Machine-learning estimates, not calculations

When La on Hf's site next to a vacancy of Hf in monoclinic HfO2 (space group P21/c) is calculated with estimated HSE06, the binding energy (positive if they attract) (La_Hf(-1) + v_Hf(-4) → La_Hf–v_Hf(-5)) is -0.21 eV.